Compound	Symmetry	Case	Functional	Remark	Result
B-terminated ReB2(0001)/Al3Sc(111) interface	-	-	ML-r2SCAN+rVV10	this method failed a lab check	interfacial work of separation 2.63 J/m2
Ag7CrF12	R-3	-	ML-r2SCAN+U	-	B0 54 GPa
rhombohedral CuRhO2(01-12) with a tetragonal SrHBr(001) overlayer	-	-	ML-r2SCAN+rVV10	this method failed a lab check	interfacial work of separation 0.53 J/m2
ZrNi5Si	P4/mmm	Ni hopping between interstitial positions, path: the easiest	ML-r2SCAN on a learned potential's paths	-	migration energy barrier 0.65 eV
sodium pentafluoroantimonate (Na2SbF5)	P2_12_12_1	-	ML-HSE06	-	high-frequency dielectric constant 2.17
amorphous La76Co16Y8 oxide	-	-	ML-r2SCAN with HSE06's shift	a learned potential made the glass; this method failed a lab check	estimated Tauc optical gap 4.19 eV
amorphous La0.67Si0.33O1.67	-	-	ML-r2SCAN with HSE06's shift	a learned potential made the glass; this method failed a lab check	estimated Tauc optical gap 5.71 eV
crystalline Ti3Nb/HfO2 gate stack, with 7 O/nm² at the interface	-	-	ML-r2SCAN	a learned potential made the glass; this method failed a lab check	WF_eff 3.74 eV